Machine-learning estimates, not calculations

| formula | theory | remark | work of separation W_sep [J m-2] |
|---|---|---|---|
| P63/mmc Ru2B3(10-12) on Pm-3m MgPd(100) | ML-r2SCAN+rVV10 | - | 3.31 |
| P63/mmc Os(0001)/R-3 MgPdF6(11-20) junction | ML-r2SCAN+rVV10 | this method failed a lab check: work of separation | 2.79 |
| Fm-3m Tl2PtCl6(100)/P43212 Y2Ge2O7(001) junction | ML-r2SCAN+rVV10 | - | 0.45 |
| Pm-3n Nb3Sn(100)/Pnma LaGaO3(100) junction | ML-r2SCAN+rVV10 | this method failed a lab check: work of separation | 2.01 |
| CuZn(110) bonded to GeO2(0001) (quartz type) | ML-r2SCAN+rVV10 | this method failed a lab check: a work of adhesion's change between two substrates | 0.4 |
| P63/mmc Ti2AlC(0001)/Fm-3m HfB12(100) junction | ML-r2SCAN+rVV10 | - | 5.25 |
| Pm-3m LaCd(110) on C2/m Al2O3(100) | ML-r2SCAN+rVV10 | this method failed a lab check: work of separation | 0.87 |
| Au(111) bonded to HfO2(001) (baddeleyite type) | ML-r2SCAN+rVV10 | this method failed a lab check: a work of adhesion's change between two substrates | 0.83 |